Surrogate-model predictions

crystal & symmetry & system & theory & remark & result \\
\hline
monoclinic ZrO2 & P21/c & Ba on Zr's site next to La on Zr's site & estimated HSE & - & association energy (positive if bound) for (Ba$_{Zr}$-La$_{Zr}$) (q = 0) from Ba$_{Zr}$ (q = 0) + La$_{Zr}$ (q = 0) 0.63 eV \\
monoclinic HfO$_{2}$ & P2$_{1}$/c, #14 & complex of substitutional boron on the hafnium site and substitutional phosphorus on the hafnium site & ML-predicted HSE & - & association energy (positive if bound) for neutral pair from neutral constituents 4.28 eV \\
4H-SiC & P6$_{3}$mc, #186 & vacancy-mediated scandium diffusion on the silicon sublattice, q=-1 & ML-estimated r²SCAN & - & migration barrier 4.13 eV \\
diamond cubic Si & Fd-3m & S on Si's site next to interstitial Mn & estimated HSE & shallow levels aren't counted & charge-state transition level (+/0) referenced to the VBM 1.03 eV \\
alpha-Al$_{2}$O$_{3}$ & R$\bar{3}$c, #167 & complex of substitutional nitrogen on the oxygen site and substitutional phosphorus on the oxygen site & surrogate HSE & - & association energy (positive if bound) for (N$_{O}$-P$_{O}$) (q = 0) from N$_{O}$ (q = 0) + P$_{O}$ (q = 0) 1.66 eV \\